* La-Fe-Au compound LaFeAu2 (R-3m): ML-DFT-r2SCAN L* value 78.8